Calculated results with some random noise added

At the approximate HSE06 hybrid DFT level, the V_Ge–H_i complex in Ge (remark: at or just beyond a band edge in HSE06) shows a (0/+1) donor level below the conduction band of 0.75 eV. According to approximate HSE06 hybrid DFT, the Cl_O–Si_Al complex in corundum (Al2O3) (remark: Cl_O–Si_Al(-2) has rearranged away from the named sites; the host may rearrange around Cl_O–Si_Al(-2)) has a (-2/-1) double acceptor level below the conduction band of 0.22 eV. According to approximate HSE06 hybrid DFT, Lu on Hf's site next to Sn on Hf's site in monoclinic HfO2 (P21/c) has a (-1/0) acceptor level below the conduction band of 4.94 eV.